Machine-learning estimates, not calculations

| compound | functional | remark | W_sep [J/m2] |
|---|---|---|---|
| Fd-3m YNi2(100) on Fm-3m ZrO2(110) | surrogate r²SCAN+rVV10 | this method failed a lab check: work of separation | 2.02 |
| hexagonal TaSi2(0001)/rhombohedral Sb(0001) interface | surrogate r²SCAN+rVV10 | - | 1.29 |
| P42/mnm V8N(100) on P-3m1 ZrTe2(0001) | surrogate r²SCAN+rVV10 | - | 1.89 |
| pyrite-type PdSb2(100)/rhombohedral Bi(01-12) interface | surrogate r²SCAN+rVV10 | - | 0.97 |
| rhombohedral BaNiF6(11-20)/rhombohedral RbHoSe2(10-14) interface | surrogate r²SCAN+rVV10 | - | 0.88 |
| monoclinic BiO2(111)/monoclinic ScTaO4(110) interface | surrogate r²SCAN+rVV10 | - | 1.26 |
| MoB(112) with a W(110) overlayer | surrogate r²SCAN+rVV10 | this method has passed no lab check, and failed one on pairs that react | 5.16 |
| rhombohedral B13C2(0001)/rhombohedral Bi3Se4(0001) interface | surrogate r²SCAN+rVV10 | - | 1.98 |
| hexagonal BeO(11-20)/cubic ScNiBi(110) interface | surrogate r²SCAN+rVV10 | - | 0.54 |
| body-centered cubic Ta(110)/tetragonal ScVO4(101) interface | surrogate r²SCAN+rVV10 | this method failed a lab check: work of separation | 2.57 |
| I41/a SrMoO4(101) on R-3c Ga2O3(01-12) | surrogate r²SCAN+rVV10 | - | 0.99 |
| P-6m2 ZrTe(11-20) on C2/c ZrMo2O8(20-1) | surrogate r²SCAN+rVV10 | this method failed a lab check: work of separation | 1.83 |
| Fm-3m Pd(111) on P-3m1 La2O3(01-11) | surrogate r²SCAN+rVV10 | this method failed a lab check: work of separation | 1.36 |
| CuAu-I-type MnPt(110)/hexagonal Na3Sb(0001) interface | surrogate r²SCAN+rVV10 | this method failed a lab check: work of separation | 1.06 |
| face-centered cubic Pd(110)/rhombohedral KSmS2(0001) interface | surrogate r²SCAN+rVV10 | this method failed a lab check: work of separation | 0.46 |
| tetragonal Hf3Ge2(100)/hexagonal Ru(0001) interface | surrogate r²SCAN+rVV10 | - | 4.15 |